Properties predicted by machine learning for materials that may not exist

Substitutional fluorine on the oxygen site in BiSb3O9 (#11) was studied in ML-r²SCAN with HSE06 band edges (remark: further charges may be stable), where its transition level ε(-/0) measured from the VBM equals 3.3 eV. the TaV2/β-Ga2O3(001) contact was studied in ML-r²SCAN with HSE06 band edges (remark: this method failed a lab check), where its barrier height ΦBn equals 0.1 eV. Mg on Ga's site in Ag2Ga2SeS3 (C2) was studied in an ML model of the study of a defect (r²SCAN, against HSE06's band edges) (remark: further charges may be stable), where its mid-gap defect formation energy in the most favourable chemical-potential limit equals 0.4 eV. Within ML-DFT (r2SCAN), BaCu4Ge2 (#65) is found to have a heat of formation of -0.2 eV per atom. Within ML-r²SCAN+rVV10 with HSE06 band edges, the Fe(111)/MgSiAs2(110) interface (remark: this method failed a lab check) is found to have a barrier height ΦBn of 0.7 eV. crystalline MoAlC2 on amorphous HfSiO4 was studied in ML-DFT (r2SCAN) (remark: a learned potential made the glass), where its unrelaxed work of adhesion equals 1.6 J m⁻². Within ML-DFT (r2SCAN), the (010) surface of ordered Sn0.125Ge0.875P2 (#10) is found to have a VBM depth below vacuum of 5.4 eV. Within ML-DFT (r2SCAN), largely disordered LuTi on amorphous Al2O3 (remark: a learned potential made the glass; this method failed a lab check) is found to have an effective workfunction Φ_eff of 3.3 eV. Ni2Mo3N6 (P63/mcm) was studied in ML-DFT (r2SCAN), where its elastic shear modulus equals 134 GPa. Ga and Al on each other's sites in LaGa2Al2 (P4/nmm) (charge: 0) was studied in ML-DFT (r2SCAN), where its total energy change on exchanging the positions of two nearby atoms equals 0.2 eV. Fm-3m RbH(110) on P63/mmc AgAlO2(10-10) was studied in ML-r²SCAN+rVV10 with HSE06 band edges, where its VBM of RbH relative to AgAlO2 equals 0.8 eV. Within ML-DFT (r2SCAN), crystalline Ti3W on amorphous HfO2 with 4.5 O/nm² between them (remark: a learned potential made the glass; this method failed a lab check) is found to have an effective workfunction Φ_eff of 3.7 eV.